Every entry in this file is a machine-learned estimate of what the listed functional would return, not a calculated or measured result. Some random noise has been added.

In the case of Si at a site normally held by O immediately neighbouring one As atom in place of a host O atom in Hf0.5Zr0.5O2 in hafnia's polar orthorhombic form, with Hf and Zr in alternate (001) planes, the pair binding strength (energy by which the neutral pair lies below its separate neutral constituents) from ML-predicted HSE06 is 0.5 eV.
Modelling a defect pair in monolayer MoSe2 with the Co adatom next to an adsorbed Hf atom with ML-predicted HSE06, one finds that the pair dissociation energy (energy needed to split the neutral pair into isolated neutral defects) is about 2.0 eV.
With ML-predicted HSE06, the binding energy (drop in energy from two distant neutral defects to one neutral pair) for an interstitial Cr atom and the C-on-O substitution on neighbouring sites in In2O3 (Ia-3) is 4.3 eV.
Evaluating the complex binding energy (sum of the two neutral formation energies minus that of the neutral pair) for a pair of adjacent defects in wurtzite GaN comprising H at an interstitial site and interstitial Li with ML-predicted HSE06 gives 1.3 eV.
Note on a single Sb atom replacing O adjacent to a single Na interstitial in HfZrO4: neutral-pair binding energy (positive when the pair is more stable than its separate neutral parts) with ML-predicted HSE06 is 2.6 eV.
For Sc on the In sublattice with Cd substituting for In as its nearest neighbour in zinc-blende InP, we find the ML-predicted HSE06 neutral-pair binding energy to be 0.3 eV.
Property: neutral-state binding energy; system: the nearest-neighbour pair of interstitial Mo and the Li interstitial in bulk hexagonal BN; ML-predicted HSE06 value: about 1.6 eV.
For Al at a site normally held by Sn in the first coordination shell of a single Au interstitial in litharge-type SnO, ML-predicted HSE06 gives the defect binding energy (pair and separate parts all uncharged, positive means bound) as 1.17 eV.
What does ML-predicted HSE06 give for the association energy (energy released on pairing, with all species neutral) of the nearest-neighbour pair of the Ta_i defect and one Hf atom in an interstitial position in WS2 (P63/mmc)? about 3.0 eV.
For the Pt interstitial next to one P atom in place of a host Hf atom in Hf0.5Zr0.5O2 in hafnia's polar orthorhombic form, with Hf and Zr in alternate (001) planes, the neutral complex binding energy expected from ML-predicted HSE06 is 3.5 eV.
When the 1NN complex of interstitial Ru with the Nb interstitial in bulk hexagonal BN is treated with ML-predicted HSE06, the neutral-state binding energy is 1.81 eV.
In the case of the La-on-W substitution adjacent to the C_Se substitutional defect in monolayer WSe2 (remark: all defects neutral), the binding energy from ML-predicted HSE06 is about 0.79 eV.
If ML-predicted HSE06 is used for the Hf interstitial next to an extra Mn atom between lattice sites in AlAs (F-43m), the resulting binding energy (drop in energy from two distant neutral defects to one neutral pair) is 1.2 eV.
